Neural-network predictions for real and hypothetical materials (not simulated directly)

According to ML-hybrid DFT (HSE06), GdMo2O4(111) surface [Fd-3m, cubic] (from the bulk band edges) has an E_vac − E_VBM of 3.17 eV.